# Estimates from a network trained on simulations for materials that may not exist

With ML-DFT (r2SCAN), we obtain for the neutral point defect Va_F in ordered Mg0.5Zn0.5F2 (space group C2/m) (F-rich regime) a formation enthalpy of 6.0 eV. Calculations on the neutral point defect Va_Fe in TaNb2Fe (space group Pmmn) (Fe-rich regime) with ML-DFT (r2SCAN) yield a formation enthalpy of 2.2 eV. Calculations on the neutral point defect Va_O in Ra4Nb2O9 (space group P2) (O-rich regime) with ML-DFT (r2SCAN) yield a formation enthalpy of 5.7 eV. With ML-r2SCAN+U, we obtain for the neutral point defect Va_O in LiPd2V3O8 (space group R-3m) (O-rich regime) a formation enthalpy of 3.2 eV. With ML-DFT (r2SCAN), we obtain for the neutral point defect Va_Ti in Ti3LaN (space group Cmcm) (Ti-rich regime) a formation enthalpy of 2.3 eV. With ML-DFT (r2SCAN), we obtain for a neutral O vacancy in Ti4GaO2 (space group P63/mmc) (O-rich) a formation enthalpy of 5.5 eV. Calculations on the neutral point defect Va_C in TiVSnC (space group P63mc) (C-rich regime) with ML-DFT (r2SCAN) yield a formation enthalpy of 2.5 eV. Calculations on a neutral Li vacancy in Li4Al3Si3O12I (space group P-43n) (Li-rich) with ML-DFT (r2SCAN) yield a formation enthalpy of 5.4 eV. Calculations on a neutral Cu vacancy in Rb2CuTaTe4 (space group C2) (Cu-rich) with ML-DFT (r2SCAN) yield a formation enthalpy of 1.2 eV. Calculations on a neutral Ce vacancy in CsCeTa2O7 (space group P4/mmm) (Ce-rich) with ML-r2SCAN+U yield a formation enthalpy of 7.0 eV. With ML-DFT (r2SCAN), we obtain for the neutral point defect Va_V in Ru2VO6 (space group Pc) (V-rich regime) a formation enthalpy of 7.3 eV. Calculations on the neutral point defect Va_Cr in CrRe4Ge4 (space group I4/m) (Cr-rich regime) with ML-DFT (r2SCAN) yield a formation enthalpy of 1.2 eV.